Calculated results with some random noise added

ZnO (P63mc), vacancy-assisted S on O sites (with V_O) in charge state +2, wurtzite; approximate HSE06; migration barrier (within the (0 0 1) plane): 2.3 eV
β-Si3N4 (P63/m), one Ge atom in place of a host Si atom as a nearest neighbour of the V_Si defect; approximate HSE06 (remark: Ge_Si–v_Si can rearrange into a lower defect); -1/-2 thermodynamic level (from VBM): 1.12 eV
monoclinic ZrO2, Nb on Zr's site next to interstitial O; approximate HSE06 (remark: Nb_Zr–O_i(+1) is lower with its parts further apart); transition level above valence band (+2/+1): 1.12 eV
zinc-blende GaAs (F-43m), Si on the Ga sublattice adjacent to Be on the Ga sublattice; approximate HSE06; binding energy evaluated at the valence band's top: 0.18 eV
ferroelectric orthorhombic HfO2, Ti_Hf-H_i complex; approximate HSE06; ε(-2/-3) above the valence band maximum: 5.06 eV
zinc-blende ZnSe, In_Zn-V_Zn pair in charge state -1; approximate r2SCAN; kinetic barrier to long-range diffusion (in all three dimensions): 1.9 eV
Si2N2O, diffusing S interstitials in the -2 charge state, orthorhombic; approximate r2SCAN; energy barrier for diffusion (excluding formation) (along [0 0 1]): 1.05 eV
ZnTe (F-43m), N on Te's site next to a vacancy of Zn; approximate HSE06 (remark: N_Te–v_Zn(+2) can rearrange into a lower defect; the host may rearrange around N_Te–v_Zn(+2); N_Te–v_Zn can rearrange into a lower defect); binding energy (positive if they attract) (N_Te(-1) + v_Zn(0) + 3 h⁺ → N_Te–v_Zn(+2)): 0.88 eV
HfZrO4 (Pc), single H interstitial and H at an interstitial site side by side, an ordered alloy; approximate HSE06; binding energy of the complex formed via H_i(-1) + H_i(+1) → H_i–H_i(0): 0.67 eV
zinc-blende AlAs, mobile interstitial In in the +3 charge state; approximate r2SCAN; migration enthalpy (in all three dimensions): 1.62 eV
AlN (P63mc), interstitially diffusing Ag carrying total charge +1, wurtzite; approximate HSE06; migration barrier (within the (0 0 1) plane): 1.07 eV
diamond cubic Si, Au_Si-N_Si pair; approximate HSE06 (remark: at or just beyond a band edge in HSE06); depth of the -1/-2 level below the CBM: -0.43 eV
wurtzite GaN, Sc on Ga's site next to a vacancy of N; approximate HSE06; transition level below conduction band (+2/+1): 3.17 eV
bixbyite In2O3, Ga_In-V_In pair; approximate HSE06; thermodynamic charge transition level (0/-1) from the valence band: 2.38 eV
α-quartz SiO2, interstitial hydrogen beside substitutional gallium on the silicon sublattice; approximate HSE06; reaction energy gain for Ga_Si(-1) + H_i(+1) → Ga_Si–H_i(0): 1.72 eV
rock-salt MgO, one F atom in place of a host O atom next to substitutional Li on the Mg site; approximate HSE06; binding energy at E_F = the conduction band's bottom: 0.74 eV
rhombohedral LiTaO3, In_i(+3); approximate HSE06; migration enthalpy (within the (0 0 1) plane): 3.65 eV
alpha-SnO, single O vacancy in the first coordination shell of a vacancy left by a missing O atom; approximate HSE06; location of ε(+2/0) above the valence band edge: 0.17 eV
InGaZnO4 (P2/m), nearest-neighbor pair of tungsten replacing an indium atom and hafnium at an indium site, an ordered alloy; approximate HSE06 (remark: Hf_In–W_In(+4) may not be converged; W_In(+3) may not be converged); binding energy (Fermi level at mid-gap): -0.88 eV
4H-SiC, Si vacancy paired with a vacant C site at nearest-neighbour distance; approximate HSE06 (remark: v_Si can rearrange into a lower defect); charge-conserving binding energy for v_C(+1) + v_Si(-1) → v_C–v_Si(0): 4.18 eV
corundum (Al2O3), single Ca atom replacing Al and C at a site normally held by Al side by side; approximate HSE06 (remark: C_Al–Ca_Al(-4) has rearranged away from the named sites; the host may rearrange around C_Al–Ca_Al(-4); C_Al–Ca_Al(-4) may not be converged; C_Al–Ca_Al(-6) can rearrange into a lower defect; C_Al–Ca_Al(-6) has rearranged away from the named sites; the host may rearrange around C_Al–Ca_Al(-6); C_Al–Ca_Al(-6) may not be converged); -4/-6 thermodynamic level (from VBM): 7.49 eV
GeO2, As atom at an interstitial site in charge state +3, α-quartz; approximate HSE06; migration enthalpy (along [0 1 0]): 0.8 eV
zinc-blende SiGe, nearest-neighbor pair of an O interstitial and C on the Si site, an ordered alloy; approximate HSE06 (remark: C_Si–O_i(0) can rearrange into a lower defect; C_Si(0) can rearrange into a lower defect); binding energy at E_F = the valence band's top: 0.44 eV
cubic diamond (C), first-neighbour pair formed by a single Sn atom replacing C and substitutional Mg on the C site; approximate HSE06; binding energy of the pair in charge state -1: 2.75 eV